Machine-learning estimates, not calculations

ML-predicted r2SCAN+rVV10 gives the rhombohedral Ti₂O₃(0001)/fcc Ni(111) interface an interfacial work of separation of 2.7 J m-2. ML-predicted r2SCAN+rVV10 predicts that the hcp Os(0001)/rhombohedral MgPSe₃(0001) interface (remark: this method failed a lab check: work of separation) has an interfacial work of separation of 1.5 J m-2. ML-predicted r2SCAN+rVV10 predicts that I-42d CuInS2(101) on I41/a SrZnF4(101) has an interfacial work of separation of 0.9 J m-2. ML-predicted r2SCAN+rVV10 predicts that the AuCu3-type TmIn₃(111)/CsCl-type PrHg(111) interface has an interfacial work of separation of 1.9 J m-2. ML-predicted r2SCAN+rVV10 gives Pm-3m SrHg(110) on Fm-3m La(111) an interfacial work of separation of 1.4 J m-2. ML-predicted r2SCAN+rVV10 predicts that the fcc Pt(100)/orthorhombic InGaN₂(110) [wurtzite (10-10)] interface (remark: this method failed a lab check: work of separation) has an interfacial work of separation of 2.8 J m-2. ML-predicted r2SCAN+rVV10 predicts that P63mc InN(11-20) on P-4m2 AlInAs2(001) [zincblende (100)] has an interfacial work of separation of 1.6 J m-2. ML-predicted r2SCAN+rVV10 predicts that the rock-salt ThSe(100)/rock-salt InTe(100) interface has an interfacial work of separation of 1.6 J m-2.